Neural-network predictions for materials that may not exist (not simulated directly).

## Mg₃Ga₂Si₃(111) surface [Pnma]
ML-r2SCAN results
work function: 3.85 eV

## amorphous Zn₀.₃₉Sn₀.₃₂Ga₀.₂₉O₁.₄₆₅
ML-r²SCAN+rVV10 results
remark: a learned potential made the glass
formation energy: -1.77 eV/atom

## cubic NbN (100) contact on Ba₂HfS₄ (001)
ML-r²SCAN+rVV10 with HSE06 band edges results
remark: this method failed a lab check
electron barrier: -0.54 eV

## amorphous Ga₈Ge₃₄S₃₂Se₂₆
ML-r²SCAN+D3 results
remark: a learned potential made the glass
formation energy: -0.29 eV/atom

## SmBiO3 [Pnma], (100) surface
ML-r2SCAN results
remark: 4f levels left out
ionization potential: 5.26 eV

## Rh (100)/ML SnSe₂ contact
ML-r²SCAN+rVV10 with HSE06 band edges results
remark: this method failed a lab check
electron barrier: 0.26 eV

## largely disordered Re3Al on amorphous Al2O3 with 2 O/nm² between them
ML-r2SCAN results
remark: a learned potential made the glass; this method failed a lab check
effective work function: 4.44 eV

## Y₆C₂NTe₃ [C2/m]
ML-r2SCAN results
shear modulus: 62 GPa

## amorphous Si₀.₇₄Mg₀.₁₉Al₀.₀₇O₁.₇₇₅
ML-r²SCAN with HSE06's shift results
remark: a learned potential made the glass; this method failed a lab check
predicted Tauc gap: 6.59 eV

## YGaF₆(331) surface [Fm-3m], from the bulk band edges
ML-r2SCAN results
ionization potential: 10.83 eV

## AgCdRhF₆ [P4₂nm]
ML-HSE06 results
predicted band gap: 3.40 eV

## AgTi₃S₄(0001) surface [P-3m1]
ML-r2SCAN results
surface energy: 0.53 J/m2

## Ca₆C₃₂F₇ [R3]
ML-r2SCAN results
formation energy: -0.91 eV/atom

## Mg₂BeO₃ [Cmc2₁], O interstitial (Oᵢ)
ML-r²SCAN with HSE06 band edges results
remark: further charges may be stable
transition level above valence band (0/-1): 3.24 eV

## Cd3Ge2As4 [C2/c], As vacancy
ML-HSE06 results
remark: further charges may be stable
transition level above valence band (+1/0): 0.43 eV

## Cs₂Se₃ (110)/BeO (10-10) heterostructure, coincidence cell 3
ML-r²SCAN+rVV10 with HSE06 band edges results
valence offset (film less substrate): 3.78 eV

## Ho2SiO4Se [I-4]
ML-HSE06 results
remark: 4f levels left out
predicted band gap: 3.75 eV

## hexagonal MoS₂ (0001)/KH (100) heterostructure
ML-r²SCAN+rVV10 with HSE06 band edges results
valence offset (film less substrate): -0.44 eV

## junction between PbSn₀.₅Hf₀.₅O₃ and Pb₀.₅Ba₀.₅TiO₃ on AgNbO₃(001)
an ML model of a dielectric-dependent hybrid + spin-orbit coupling results
remark: this method failed a lab check
hole barrier from the first layer into the second: -0.24 eV

## NaTi2Si10As2Pd4 [Pmm2]
ML-r²SCAN+rVV10 results
formation energy: -0.37 eV/atom

## 6H-SiC (0001) with a CrP₂ overlayer
ML-r²SCAN with HSE06 band edges results
remark: this method failed a lab check
electron barrier: 0.58 eV

## amorphous Sn₀.₅₅In₀.₃₁Ga₀.₁₄O₁.₇₈
ML-r²SCAN+rVV10 results
remark: a learned potential made the glass
formation energy: -1.79 eV/atom

## PbAuO2N [C2]
ML-r2SCAN results
electronic permittivity by r2SCAN: 6.61

## BiSiTe₃ [P-31m], 300 K
ML-r²SCAN+rVV10 results
isotopically pure lattice thermal conductivity: 2.32 W/(m K)

## Cu₆Mg₁₃Zn₄ [Im-3m], neutral Cu vacancy (VCu), Cu-rich regime
ML-r2SCAN results
formation energy: 0.37 eV

## FeRh₃Si₄ [P2₁]
ML-r2SCAN results
predicted band gap: 0.00 eV

## copper tantalum nitride (CuTaN₂) [R-3m]
ML-r2SCAN results
remark: without LO-TO splitting
highest zone-center phonon: 795 cm-1

## CsPu(AsO₄)₂ [P-3]
ML-HSE06 results
predicted band gap: 2.97 eV

## C₁₁H₁₁NO₃ [P-1]
ML-r2SCAN results
hole mass: 8.3 m_e

## HfSn₄GeO₉ [Cmcm]
ML-r2SCAN results
electronic permittivity by r2SCAN: 5.13

## TiPd₂In₂(101) surface [Pmmn]
ML-r2SCAN results
surface energy: 1.27 J/m2

## TlFeO(CO₃) [P-62m]
ML-r²SCAN+U results
hole mass: 2.37 m_e